A fitted model's guesses for real and hypothetical materials (not calculations).

Calculations on the monoclinic scandium aluminum indium arsenide Sc4Al7In21As4(11-4) surface (space group P2/m) with ML-r²SCAN yield a surface energy of 0.56 J/m2. With ML-PBEsol, we obtain for tetragonal LaTiSn intermetallic (space group I4/mmm) a phonon-limited resistivity at 300 K of 109 μΩ cm. With ML-r²SCAN+U, we obtain for monoclinic plutonium zirconium fluoride PuZrF7 (space group P21) a mean electron mass of 24.1 m_e. With ML-r²SCAN+rVV10, we obtain for C12H14Br2CuAs2 (space group P21/c) an energy of formation of -0.07 eV/atom.